Estimates from a network trained on simulations for real and hypothetical materials (not calculations):

With ML-r2SCAN, we obtain for a (001) slab of FeRe in Pmma, no. 51 an electron work function of 4.83 eV.